Machine-learning estimates, not calculations

## monoclinic zirconia, Cl dopant on an O site next to vanadium in an interstitial position
ML-HSE results
pairing energy (positive means attraction) for Fermi level at the host's own trapped hole's level: -1.11 eV

## beta-Ga2O3 (C2/m), B on Ga's site next to a vacancy of Ga
ML-predicted HSE results
pairing energy (positive means attraction) for neutral defects: 0.42 eV

## A-lanthanum oxide, Li_La–Ni_i complex
surrogate HSE results
pairing energy (positive means attraction) for Li_La^2- + Ni_i^2+ -> (Li_La-Ni_i)^0: 1.72 eV

## gallium arsenide, As_Ga–Cr_i complex
surrogate HSE results
pairing energy (positive means attraction) for As_Ga^0 + Cr_i^0 -> (As_Ga-Cr_i)^0: 0.91 eV

## alpha-quartz GeO2 (P3121), Sc on Ge's site next to Sc on Ge's site
ML-predicted HSE results
pairing energy (positive means attraction) for E_F at the CBM: -0.81 eV

## β-silicon nitride, Ag_Si–Cd_Si complex
estimated HSE results
pairing energy (positive means attraction) for Ag_Si^- + Cd_Si^2- -> (Ag_Si-Cd_Si)^3-: -0.48 eV

## 4H-SiC (P63mc), Cl on C's site next to Re on Si's site
ML-estimated HSE results
pairing energy (positive means attraction) for neutral defects: 2.83 eV

## antiferrodistortive strontium titanate, Se_O–Ni_i complex
estimated HSE results
pairing energy (positive means attraction) for neutral defects: 0.21 eV

## monoclinic hafnium oxide, As_Hf–H_i complex
ML-predicted HSE results
pairing energy (positive means attraction) for As_Hf^+ + H_i^+ -> (As_Hf-H_i)^2+: 0.2 eV

## α-quartz silica (P3221), Sn dopant on a Si site next to vanadium in an interstitial position
ML-HSE results
pairing energy (positive means attraction) for Sn_Si^0 + vanadium_i^+ -> (Sn_Si-vanadium_i)^+: 0.97 eV

## cubic scandium oxide, F_O–Hf_Sc complex
surrogate HSE results
pairing energy (positive means attraction) for E_F at the CBM: 0.34 eV

## zinc-blende SiGe, Al_Ge–C_i complex, an ordered alloy
estimated HSE results
pairing energy (positive means attraction) for neutral defects: 1.07 eV